Si0.125Ge0.875/AlAs on Si0.75Ge0.25(110) by ML-HSE06 + SOC (remark: this method failed a lab check) → hole barrier from the first layer into the second 1.14 eV
GaP/In0.5Al0.5As0.625P0.375 on GaAs(110) by ML-HSE06 + SOC (remark: this method failed a lab check) → hole barrier from the first layer into the second -0.08 eV
Hg$_{x}$Mg$_{1-x}$S (x = 0.1875)/Al$_{0.0625}$Ga$_{0.9375}$As$_{0.8125}$Sb$_{0.1875}$ heterojunction on GaAs(001) by ML-HSE06 + SOC (remark: this method failed a lab check) → hole barrier from the first layer into the second -2.15 eV
Cd$_{x}$Zn$_{1-x}$O (x = 0.125)/Mg$_{x}$Zn$_{1-x}$O (x = 0.375) heterojunction on ZnO(0001) by ML-HSE06 + SOC (remark: this method failed a lab check) → hole barrier from the first layer into the second 0.39 eV
In0.9375Ga0.0625As0.5625P0.4375/In0.3125Al0.6875As0.8125P0.1875 on Al0.125Ga0.875Sb(001) by ML-HSE06 + SOC (remark: this method failed a lab check) → hole barrier from the first layer into the second 0.04 eV
In$_{0.125}$Al$_{0.8125}$Ga$_{0.0625}$As/In$_{x}$Ga$_{1-x}$P (x = 0.9375) heterojunction on InP(001) by ML-HSE06 + SOC (remark: this method failed a lab check) → hole barrier from the first layer into the second 0.13 eV
In0.1875Al0.125Ga0.6875As0.625P0.375/AlAs on AlP0.875Sb0.125(001) by ML-HSE06 + SOC (remark: this method failed a lab check) → hole barrier from the first layer into the second 0.38 eV
In$_{x}$Ga$_{1-x}$P (x = 0.5625)/AlP$_{1-x}$Sb$_{x}$ (x = 0.0625) heterojunction on InP(001) by ML-HSE06 + SOC (remark: this method failed a lab check) → hole barrier from the first layer into the second 0.09 eV